Estimated by a model fitted to DFT

Within ML-HSE06, Zn on Ge's site next to interstitial C in diamond-cubic Ge is found to have a complex binding energy for total charge 0 of 1.38 eV.